Machine-learning estimates for possibly hypothetical materials (not simulated directly):

* β-Y₂O₃/β-(AlₓGa₁₋ₓ)₂O₃ (x = 0.125), coherently strained to (010)-oriented β-Al₀.₂₅Ga₁.₇₅O₃: an ML model of a dielectric-dependent hybrid + SOC (remark: this method failed a lab check) ΔEv (β-Y₂O₃ relative to β-Al₀.₂₅Ga₁.₇₅O₃) 0.05 eV